A fitted model's guesses for known or invented materials.

Calculations on C12H8B2I2 (C2/m, #12) with ML-HSE06 yield a predicted band gap of 2.68 eV. With ML-r2SCAN+rVV10 with HSE06 band edges, we obtain for the GaGeTe(0001) [R-3m]/Ge2Sb2Te5(0001) [P-3m1] interface a valence offset (film less substrate) of -0.05 eV. Calculations on the (011) surface of LaAsTe (Pnma) with ML-r2SCAN+rVV10 yield a work function of 4.14 eV. Calculations on Bi2In2BaS7 (Pnma, #62) with ML-r2SCAN+rVV10 yield a mean electron mass of 0.51 electron masses. Calculations on melt-quenched amorphous ZrHfSiTiOx (Zr:Hf:Si:Ti = 37:35:19:9) with ML-r2SCAN+rVV10 (remark: a learned potential made the glass) yield a Young's modulus of 121 GPa. Calculations on melt-quenched amorphous Fe–As–Sb–Se (8 at.% Fe, 18 at.% As, 15 at.% Sb and 59 at.% Se) with ML-r2SCAN with HSE06's shift (remark: a learned potential made the glass; this method failed a lab check) yield a predicted Tauc gap of 1.40 eV. Calculations on amorphous Sb64Hf31Al5 oxide with ML-r2SCAN with HSE06's shift (remark: a learned potential made the glass; this method failed a lab check) yield a predicted Tauc gap of 3.48 eV. Calculations on NdCsF10Al2 (P2_1/m, #11) with ML-r2SCAN yield a mean electron mass of 0.65 electron masses. Calculations on a (100) slab of Fe2SO6 (P4_2/mnm, #136) (from the bulk band edges) with ML-HSE06 yield an ionization potential of 9.23 eV. With ML-r2SCAN, we obtain for EuPtSb (F-43m) a mean linear thermal expansion at 300 K of 12.2 ppm/K. Calculations on a neutral S-site vacancy in Ti9U2Ce4GeS22 (Fmmm, #69) (S-rich regime) with ML-r2SCAN yield a defect formation energy of 3.54 eV. With ML-r2SCAN, we obtain for a pair of Ba_Ca and Ca_Ba antisite defects in ordered Ba0.125Ca0.875 (Fm-3m, #225) (charge: 0) an energy to exchange two nearby atoms of -0.16 eV. Calculations on Y-site Mg in Al3YTe6 (Ibam, #72) with ML-r2SCAN with HSE06 band edges (remark: further charges may be stable) yield a transition level above valence band (+1/0) of 0.16 eV. Calculations on the GaSb(110)–Ti2Pd interface with ML-r2SCAN yield an interface energy of 0.35 J/m². Calculations on Sn-site Bi in SnBr4O12 (P-1, #2) with ML-HSE06 (remark: further charges may be stable) yield a transition level above valence band (+1/0) of 1.58 eV. Calculations on a (102) slab of CuBO2 (I-42d, #122) with ML-r2SCAN yield a surface energy of 0.53 J/m².